ML-r²SCAN predicts that cesium molybdenum nitride (Cs2Mo2N3) [C2/m] has a wavelength of the dip in reflectivity of 557 nm.
ML-r²SCAN+U gives Na10Sr2Ce3Mn5O20 [Pmmn] a Pugh's ratio B/G of 1.76.
ML-r²SCAN+U predicts that potassium iron vanadium oxide (K2FeV2O7) [P-421m] has a m_e* (∥ ab) of 14.1 m₀.
ML-r²SCAN gives In2BaSi6As2 [P63/mmc] an atomic volume of 24.3 Å3/atom.